Surrogate-model predictions

When vacancy-assisted diffusion of substitutional Sc on Si sites in 4H-silicon carbide (No. 186) (charge state 0) is calculated with ML-r2SCAN, the migration barrier is 4.97 eV. We ran ML-HSE06 on interstitial F diffusion in zinc-blende ZnTe (No. 216) (charge state +1) and found that its migration barrier is 1.23 eV. We ran ML-r2SCAN on interstitial Pd diffusion in fluorite-type calcium fluoride (No. 225) (charge state +1) and found that its migration barrier is 1.57 eV. We ran surrogate HSE06 on interstitial Cr diffusion in ordered zinc-blende Si0.5Ge0.5 (No. 216) (charge state +2) and found that its migration barrier is 0.79 eV. We ran ML-r2SCAN on interstitial Ba diffusion in rhombohedral yttrium oxyfluoride (No. 166) (charge state +2) and found that its migration barrier is 2.22 eV. When interstitial Ti diffusion in wurtzite aluminum nitride (No. 186) (charge state +3) is calculated with estimated r2SCAN, the migration barrier is 2.09 eV. When vacancy-assisted diffusion of substitutional C on Al sites in corundum alumina (No. 167) (charge state -2) is calculated with ML-estimated r2SCAN, the migration barrier is 2.36 eV. When vacancy-assisted diffusion of substitutional S on O sites in bixbyite scandium oxide (No. 206) (charge state +2) is calculated with ML-predicted r2SCAN, the migration barrier is 1.98 eV. When interstitial Br diffusion in diamond-cubic carbon (No. 227) (charge state +3) is calculated with ML-estimated r2SCAN, the migration barrier is 5.25 eV. We ran surrogate HSE06 on N migration by the vacancy mechanism in BeO (P63mc) (wurtzite, on O's site, paired with a vacancy of O, charge 0) and found that its migration barrier is 3.9 eV. When vacancy-assisted diffusion of substitutional Mn on W sites in bcc tungsten (No. 229) is calculated with ML-predicted r2SCAN, the migration barrier is 1.94 eV. We ran surrogate r2SCAN on vacancy-assisted diffusion of substitutional Re on Ga sites in zinc-blende gallium antimonide (No. 216) (charge state +1) and found that its migration barrier is 1.92 eV.